Learned estimates of DFT results for known or invented materials (not first-principles results):

triclinic C₁₀H₉ClN₄Ni (P-1); ML-HSE06; predicted band gap: 3.57 eV
triclinic PF₃·2HF (P1); ML-HSE06; predicted band gap: 7.74 eV
Ti6P2O (C2/m); ML-HSE06; predicted band gap: 0.00 eV
rhombohedral barium lead bromide (BaPb₃Br₈) (R-3m); ML-HSE06; predicted band gap: 3.66 eV
cubic niobium sulfide (Nb₂S₅) (Fm-3m); ML-HSEsol; predicted band gap: 0.08 eV
monoclinic Ce₂Mg(SeO₄)₂·6H₂O (P2₁/c); ML-HSE06; predicted band gap: 4.09 eV
monoclinic LiNb(LuO₃)₂ (P2₁/c); ML-HSE06; predicted band gap: 5.26 eV
Ti4Se3S3 (P21/m); ML-HSE06; predicted band gap: 0.00 eV
SrSn2WSe5 (Pc); ML-HSE06+D3; predicted band gap: 0.80 eV
Ba3Ni2O6 (P-1); ML-HSE06; predicted band gap: 2.50 eV
rhombohedral Ba₆Co₂ON₆ (R-3); ML-HSE06; predicted band gap: 1.19 eV
monoclinic La₄Y₁₂In₁₂Rh₃Au (Pm); ML-HSE06; predicted band gap: 0.00 eV
Cr4Ge3 (Cmmm); ML-HSE06; predicted band gap: 0.00 eV
KLaTl9Si3Te13 (P212121); ML-GW (G0W0 from r²SCAN); predicted band gap: 1.51 eV
Sr7In3O2 (Cmmm); ML-HSEsol; predicted band gap: 0.00 eV
monoclinic lithium indium bromide (Li₃InBr₆) (C2/c); ML-HSE06; predicted band gap: 3.87 eV
orthorhombic cobalt chromium fluoride (CoCrF₅) (Immm); ML-HSE06; predicted band gap: 4.60 eV
monoclinic C₈H₁₈N₄O₄ (P2₁/c); ML-HSE06; predicted band gap: 5.78 eV
monoclinic bismuth rhodium oxide (Bi₅Rh₂O₁₂) (C2/m); ML-HSE06; predicted band gap: 0.00 eV
monoclinic cobalt manganese phosphide (CoMn₂P₁₂) (C2/c); ML-HSE06; predicted band gap: 0.47 eV
triclinic titanium cobalt copper silicide (TiCoCuSi) (P1); ML-HSE06; predicted band gap: 0.00 eV
orthorhombic Na₆Hf₁₈V₉Rh₂N₂₉ (Imm2); ML-HSE06; predicted band gap: 0.00 eV
monoclinic europium copper fluoride (EuCuF₅) (C2/c); ML-HSE06; predicted band gap: 3.75 eV
hexagonal barium bismuth selenide (BaBi₂Se₄) (P6₃mc); ML-HSE06; predicted band gap: 1.21 eV
cubic cerium cobalt antimonide (Ce₃Co₃Sb₄) (I-43d); ML-HSE06; predicted band gap: 0.00 eV
orthorhombic radium barium chloride (Ra₂BaCl₆) (Immm); ML-HSE06; predicted band gap: 6.36 eV
C2H8N4O6Mg (P-1); ML-HSE06; predicted band gap: 5.61 eV
orthorhombic manganese scandium oxide (Mn₂ScO₅) (Pbam); ML-HSE06; predicted band gap: 2.99 eV
orthorhombic TaNi₂₁Sb₇As₂ (Cmm2); ML-HSE06; predicted band gap: 0.00 eV
NaLiPbBr4 (Imma); ML-HSE06; predicted band gap: 4.08 eV
tetragonal Sr₂CaC₂H₂ (P-4m2); ML-HSE06; predicted band gap: 0.08 eV
monoclinic chromium gallium silver fluoride (CrGaAg₄F₁₂) (P2₁/c); ML-HSE06; predicted band gap: 0.14 eV